hexagonal BaGeWO6 (P-6c2), at T = 300 K
functional: ML-DFT-r2SCAN
median relaxation time τ of the heat carriers: 10 ps

rhombohedral TiMo3Be2S8 (R-3m), at T = 300 K
functional: ML-DFT-r2SCAN
ω at 90% κph accumulation: 136 cm⁻¹

monoclinic BaZnTe12PtPb3 (Cm)
functional: ML-DFT-r2SCAN
mass density: 7.0 g/cm^3

As (0001)/TlBiS2 (0001) Schottky contact
functional: ML-r2SCAN+rVV10 with HSE06 band edges
remark: this method failed a lab check
p-type SBH: 0.2 eV